None of the values below was calculated or measured; each is a machine-learned estimate of what the named method would yield. Some random noise has been added.

We report the estimated DFT-r2SCAN impurity-modified work of separation for Ti-terminated Mn5Si3-structured Ti5Si3(0001) coated with Ag(111), with 12.5 atoms of oxygen per square nanometre at the boundary (remark: not checked against measurements) as about 0.48 J m-2.
What does estimated DFT-r2SCAN give for the film-substrate work of separation (including relaxation, with the impurity remaining on the surface where it is more stable) of lithium metasilicate-structured Li2SiO3(100) coated with Ir(001), with oxygen at 2/3 monolayer coverage at the boundary (remark: not checked against measurements)? 0.24 J m-2.
For a system consisting of an overlayer of Sn(100) on MoSi-terminated A15-structured Mo3Si(001) with 2.1 atoms/nm² of magnesium at the buried interface (remark: not checked against measurements), the estimated DFT-r2SCAN work of separation is 1.58 J m-2.
The entry for the Cu(111)/MoSi-terminated A15-structured Mo3Si(001) interface with 11.6 atoms of chromium per square nanometre (remark: this method has passed no lab check, and failed one on pairs that react) records the estimated r2SCAN+rVV10 work of separation (relaxed separated slabs minus the joined interface, per unit area, with the impurity on its preferred side) as 3.71 J m-2.
The short answer is that the estimated r2SCAN+rVV10 relaxed separation work (lower of the values for leaving the impurity on the film or on the substrate) for Cu(001) on Al-terminated 211 MAX-structured V2AlC(0001) with a sheet density of 6.0e14 magnesium atoms per cm² trapped beneath the film (remark: this method has passed no lab check, and failed one on pairs that react) is 2.1 J m-2.
Estimated DFT-r2SCAN predicts the relaxed separation energy per unit area for the Pt(001)/ZrO2(001) (tetragonal zirconia type) interface with an amount of boron equivalent to 1.12 ML (remark: not checked against measurements) to be about 1.6 J m-2.
Within the estimated DFT-r2SCAN approximation, the work of separation after relaxation for the Sn(100)-on-Co-terminated FeSi-structured CoSi(111) interface carrying 5.3e14 atoms/cm² of boron (remark: not checked against measurements) takes the value about 1.39 J m-2.
In the case of NiAl(110) deposited over 7.8e14 atoms/cm² of manganese on α-MoB-structured WB(112) (remark: this method has passed no lab check, and failed one on pairs that react), the relaxed separation energy per unit area from estimated r2SCAN+rVV10 is 4.0 J m-2.
Turning to the interface between Co(0001) and bixbyite-structured Y2O3(110) containing 6.3e14 atoms/cm² of fluorine (remark: not checked against measurements), the estimated DFT-r2SCAN relaxed interfacial work of separation amounts to 1.46 J m-2.
We report the estimated r2SCAN+rVV10 relaxed interfacial work of separation for La(001) on Hf-terminated orthorhombic perovskite-structured SrHfO3(101) with 11.3 atoms of titanium per square nanometre trapped beneath the film (remark: this method failed a lab check: a work of adhesion's change between two substrates) as about 1.7 J m-2.
The value we adopt for the estimated DFT-r2SCAN relaxed work of separation (impurity left on the energetically preferred surface) of the Os(0001)/MnP-structured NiGe(111) boundary decorated with 4.1e14 sulfur atoms per square centimetre (remark: not checked against measurements) is 0.5 J m-2.
With estimated DFT-r2SCAN, the work of adhesion (energy per area to part the interface into relaxed surfaces, leaving the impurity where the energy is lower) for an interface holding fluorine at 3.8 atoms per nm² between Au(001) and CrB-structured TaB(101) (remark: not checked against measurements) is 1.48 J m-2.
System: a layer of Pd(111) on a substrate of orthorhombic perovskite-structured SrSnO3(001) with boron impurities at 1.2e15 cm⁻² sandwiched between them (remark: this method failed a lab check: a work of adhesion's change between two substrates); functional: estimated r2SCAN+rVV10; relaxed film-substrate work of separation: 2.38 J m-2.
For reference, the estimated DFT-r2SCAN relaxed separation work (lower of the values for leaving the impurity on the film or on the substrate) for an overlayer of Ni(111) on Al2O3(11-20) (corundum type) with silicon at 8.4 atoms per nm² at the buried interface (remark: not checked against measurements) is 1.2 J m-2.
Estimated DFT-r2SCAN relaxed adhesion energy (work per area to split the interface, minimized over which surface keeps the impurity) for the Bi(0001)/anti-rutile-structured Ti2N(111) boundary decorated with an amount of hydrogen equivalent to 0.38 ML (remark: not checked against measurements): about 0.4 J m-2.
